Estimates for ideal, clean interfaces

With ML-predicted r2SCAN+rVV10, we obtain for CoAl (110) on top of VC (001) (remark: this method has passed no lab check, and failed one on pairs that react) a work of separation (WoS) of 2.79 J/m².